Estimates for ideal, clean interfaces

NbP(001)/TlCl(100) stack
functional: ML-r2SCAN+rVV10
remark: this method failed a lab check: work of separation
work of separation: 1.2 J/m²

Si(111)/RbLuS2(0001) stack
functional: ML-r2SCAN+rVV10
work of separation: 0.3 J/m²

NbB2(10-11)/TiH2(101) stack
functional: ML-r2SCAN+rVV10
work of separation: 2.5 J/m²

HfO2(−111) (baddeleyite structure)/Re(0001) interface
functional: ML-r2SCAN+rVV10
remark: this method failed a lab check: a work of adhesion's change between two substrates
work of separation: 1.5 J/m²

BiOI(001)/tetragonal GeO2(100) stack
functional: ML-r2SCAN+rVV10
work of separation: 0.2 J/m²

Pm-3m TbHg(111) on Cmcm ZrSi2(001)
functional: ML-r2SCAN+rVV10
work of separation: 2.4 J/m²

ZrO2(110) (polar orthorhombic hafnia structure)/Pb(111) interface
functional: ML-r2SCAN+rVV10
remark: this method failed a lab check: a work of adhesion's change between two substrates
work of separation: 0.6 J/m²

P63/mmc Mg(10-10) on Fm-3m YB12(110)
functional: ML-r2SCAN+rVV10
work of separation: 2.5 J/m²

MoN(10-10)/hexagonal NbN(10-12) stack
functional: ML-r2SCAN+rVV10
work of separation: 4.6 J/m²

TiGa3(112)/Ti6Ge5(010) stack
functional: ML-r2SCAN+rVV10
work of separation: 2.7 J/m²

Pnma IrSi(011) on Fm-3m LiBr(100)
functional: ML-r2SCAN+rVV10
remark: this method failed a lab check: work of separation
work of separation: 0.4 J/m²

RuO2(100)/CoSi(100) stack
functional: ML-r2SCAN+rVV10
work of separation: 2.5 J/m²